Machine-learning estimates, not calculations

R-3c LaAlO<sub>3</sub> (10-14) covered by Pnma NiGe (101) / ML-estimated r2SCAN+rVV10 (remark: this method failed a lab check: work of separation) / ideal work of separation (W<sub>sep</sub>) 1.32 J m-2
P63/mmc Lu(10-11) on Fm-3m MgO(100) / ML-estimated r2SCAN+rVV10 (remark: this method failed a lab check: work of separation) / ideal work of separation (W<sub>sep</sub>) 0.93 J m-2
Pnma SrCaGe (100) covered by I-43d Cu<sub>15</sub>Si<sub>4</sub> (100) / ML-estimated r2SCAN+rVV10 (remark: this method failed a lab check: work of separation) / ideal work of separation (W<sub>sep</sub>) 1.69 J m-2
Pm-3m YMg (100) covered by P4/mmm FeNi (001) / ML-estimated r2SCAN+rVV10 / ideal work of separation (W<sub>sep</sub>) 2.77 J m-2
Fm-3m Ir (111) covered by Fm-3m LuS (100) / ML-estimated r2SCAN+rVV10 / ideal work of separation (W<sub>sep</sub>) 3.33 J m-2
Ga (010)/MoB (110) stack / ML-estimated r2SCAN+rVV10 (remark: this method has passed no lab check, and failed one on pairs that react) / separation work 2.52 J m-2
P4/mmm CoPt(001) on P-3m1 SiTe2(01-11) / ML-estimated r2SCAN+rVV10 / ideal work of separation (W<sub>sep</sub>) 3.41 J m-2
R-3m B<sub>6</sub>As (10-11) covered by Fd-3m Ti<sub>2</sub>C (110) / ML-estimated r2SCAN+rVV10 (remark: this method failed a lab check: work of separation) / ideal work of separation (W<sub>sep</sub>) 4.59 J m-2
Pnma BaCu<sub>2</sub>Se<sub>2</sub> (101) covered by Pm-3m FeRh (110) / ML-estimated r2SCAN+rVV10 (remark: this method failed a lab check: work of separation) / ideal work of separation (W<sub>sep</sub>) 1.93 J m-2
P6<sub>3</sub>/mmc Co (10-10) covered by I4<sub>1</sub>/amd Mo<sub>2</sub>N (100) / ML-estimated r2SCAN+rVV10 / ideal work of separation (W<sub>sep</sub>) 3.57 J m-2
I4/mmm K<sub>2</sub>MgH<sub>4</sub> (001) covered by Pbca ZnSb (100) / ML-estimated r2SCAN+rVV10 / ideal work of separation (W<sub>sep</sub>) 0.31 J m-2
Pbca PdS<sub>2</sub> (001) covered by R-3m La<sub>2</sub>GeI<sub>2</sub> (0001) / ML-estimated r2SCAN+rVV10 / ideal work of separation (W<sub>sep</sub>) 0.27 J m-2
R3m CsGeI<sub>3</sub> (11-20) covered by P4/mmm TiAlN<sub>2</sub> (001) [rock salt (100)] / ML-estimated r2SCAN+rVV10 (remark: this method failed a lab check: work of separation) / ideal work of separation (W<sub>sep</sub>) 0.6 J m-2
P63/mmc ZrNi3(10-11) on R-3m Bi(01-12) / ML-estimated r2SCAN+rVV10 / ideal work of separation (W<sub>sep</sub>) 2.65 J m-2
Pm-3m Sc<sub>3</sub>InN (100) covered by Fm-3m Al (111) / ML-estimated r2SCAN+rVV10 / ideal work of separation (W<sub>sep</sub>) 2.02 J m-2
Fd-3m Ti<sub>2</sub>C (100) covered by Fm-3m TiC (100) / ML-estimated r2SCAN+rVV10 / ideal work of separation (W<sub>sep</sub>) 4.59 J m-2
Ce(001) on CoSi(001) (FeSi structure) / ML-estimated r2SCAN+rVV10 (remark: this method has passed no lab check, and failed one on pairs that react) / separation work 3.48 J m-2
Pmmn TaNi3(010) on Fm-3m DyH2(110) / ML-estimated r2SCAN+rVV10 / ideal work of separation (W<sub>sep</sub>) 2.92 J m-2
Pm-3m TbHg (110) covered by Pm-3m NiAl (110) / ML-estimated r2SCAN+rVV10 / ideal work of separation (W<sub>sep</sub>) 2.35 J m-2
Pm-3m TbZn (100) covered by Pnma PdSi (011) / ML-estimated r2SCAN+rVV10 / ideal work of separation (W<sub>sep</sub>) 3.28 J m-2
Im-3m Cs(100) on I-4 ZnGa2Te4(100) / ML-estimated r2SCAN+rVV10 (remark: this method failed a lab check: work of separation) / ideal work of separation (W<sub>sep</sub>) 1.14 J m-2
P-6m2 MoP(10-10) on P42/mnm IrO2(110) / ML-estimated r2SCAN+rVV10 / ideal work of separation (W<sub>sep</sub>) 3.21 J m-2
Mg (0001)/YB-terminated YB<sub>2</sub> (11−21) stack / ML-estimated r2SCAN+rVV10 (remark: this method has passed no lab check, and failed one on pairs that react) / separation work 1.76 J m-2
P4/mbm Hf<sub>3</sub>Ge<sub>2</sub> (111) covered by Pm-3m ScPt (111) / ML-estimated r2SCAN+rVV10 / ideal work of separation (W<sub>sep</sub>) 3.5 J m-2